Estimated by a model fitted to DFT

When Sr on Al's site next to interstitial Fe in wurtzite AlN is calculated with ML-estimated HSE06 (remark: shallow levels aren't counted), the transition level for +2/+1 relative to the VBM is 1.04 eV.
When F at an interstitial site in the first coordination shell of the Cl_i defect in rutile SnO2 (space group P42/mnm) is calculated with ML-predicted HSE06 (remark: shallow levels aren't counted), the E(+2/+1) − E_VBM is 0.18 eV.
We ran surrogate HSE06 on a vacancy on the Zn sublattice as a nearest neighbour of the Mn_Ga substitutional defect in crystalline InGaZnO4, with Ga and Zn ordered in rows (remark: shallow levels aren't counted) and found that its ε(0/-1) − E_V is 1.08 eV.
When As on O's site next to interstitial Zr in HfZrO4 (space group Pc) (an ordered alloy) is calculated with ML-HSE06 (remark: shallow levels aren't counted), the position of the +7/+5 level above the VBM is 1.59 eV.
We ran surrogate HSE06 on Pd on C's site next to interstitial O in C (space group Fd-3m) (remark: shallow levels aren't counted) and found that its +2/+1 thermodynamic level (from VBM) is 0.07 eV.
When a F atom occupying an O site next to Zn in place of one Zr atom in monoclinic ZrO2 is calculated with ML-predicted HSE06 (remark: shallow levels aren't counted), the +1/-1 ionization level above the VBM is 0.97 eV.
When niobium substituting for gallium beside substitutional iron on the gallium sublattice in wurtzite GaN is calculated with surrogate HSE06 (remark: shallow levels aren't counted), the ε(+1/0) referenced to the valence band edge is 2.64 eV.
We ran ML-HSE06 on the 1NN complex of the Na-on-Si substitution with a single Sn atom replacing Si in beta-Si3N4 (remark: shallow levels aren't counted) and found that its -2/-3 thermodynamic level (from VBM) is 2.65 eV.
We ran ML-predicted HSE06 on the O_C substitutional defect in the first coordination shell of F at a site normally held by C in 4H-SiC (remark: shallow levels aren't counted) and found that its thermodynamic 0/-1 level above the valence band is 2.87 eV.
When La substituting for Sc in the first coordination shell of an interstitial Cr atom in cubic Sc2O3 (space group Ia-3) is calculated with surrogate HSE06 (remark: shallow levels aren't counted), the transition level above valence band (+1/0) is 4.15 eV.
We ran estimated HSE06 on a nearest-neighbor pair of a F atom at an interstitial site and a N atom occupying an O site in polar orthorhombic HfO2 (space group Pca21) (remark: shallow levels aren't counted) and found that its transition level for 0/-2 relative to the VBM is 2.44 eV.
When Na substituting for B paired with a vacancy on the B site in BN (space group F-43m) is calculated with estimated HSE06 (remark: shallow levels aren't counted), the transition level above valence band (-1/-2) is 2.47 eV.
When the C_O-V_Ti complex in rutile TiO2 (space group P42/mnm) is calculated with ML-predicted HSE06 (remark: shallow levels aren't counted), the transition level above valence band (+6/+4) is 0.56 eV.
We ran ML-estimated HSE06 on the In_W-F_i pair in bulk 2H-WSe2 (remark: shallow levels aren't counted) and found that its transition level above valence band (-2/-3) is 1 eV.
We ran ML-estimated HSE06 on a N_O substitution next to a Mn atom at an interstitial site in wurtzite ZnO (remark: shallow levels aren't counted) and found that its +2/+1 charge-state transition energy above the VBM is 1.29 eV.
We ran estimated HSE06 on B in place of one Si atom paired with substitutional K on the Si sublattice in α-quartz SiO2 (space group P3221) (remark: shallow levels aren't counted) and found that its thermodynamic +2/+1 level above the valence band is 0.21 eV.
When the aluminum vacancy beside a P_O substitution in α-Al2O3 is calculated with ML-predicted HSE06 (remark: shallow levels aren't counted), the ε(0/-1) above the valence band maximum is 3.18 eV.
When Co on Si's site next to interstitial F in diamond cubic Si is calculated with ML-HSE06 (remark: shallow levels aren't counted), the position of the +1/0 level above the VBM is 0.25 eV.
When the B_In-Ga_P complex in cubic InP (space group F-43m) is calculated with ML-predicted HSE06 (remark: shallow levels aren't counted), the thermodynamic charge transition level (-1/-2) from the valence band is 1.25 eV.
We ran ML-estimated HSE06 on the Zr_Ga-Cr_i pair in zinc-blende GaAs (remark: shallow levels aren't counted) and found that its position of the +2/+1 level above the VBM is 0.59 eV.
When N replacing an O atom beside substitutional C on the O sublattice in cubic Y2O3 is calculated with ML-estimated HSE06 (remark: shallow levels aren't counted), the thermodynamic charge transition level (-1/-3) from the valence band is 4.24 eV.
When the Sc_Mo-V_S pair in bulk 2H-MoS2 is calculated with estimated HSE06 (remark: shallow levels aren't counted), the transition level above valence band (-1/-2) is 0.55 eV.
We ran ML-estimated HSE06 on a Co_i interstitial beside copper at a gallium site in β-Ga2O3 (remark: shallow levels aren't counted) and found that its location of ε(+1/0) above the valence band edge is 2.12 eV.
When the Mn_i defect as a nearest neighbour of Zr occupying one La site in hexagonal La2O3 (space group P-3m1) is calculated with ML-HSE06 (remark: shallow levels aren't counted), the location of ε(+1/0) above the valence band edge is 4.11 eV.
When P at an O site beside substitutional K on the Cu sublattice in cuprite Cu2O is calculated with ML-estimated HSE06 (remark: shallow levels aren't counted), the 0/-1 ionization level above the VBM is 0.97 eV.